compound & method & remark & εs \\
\hline
a-Zn₀.₇₅Te₀.₁₂Si₀.₁Sn₀.₀₃O₁.₂₅ & ML-r²SCAN & a learned potential made the glass & 12.5 \\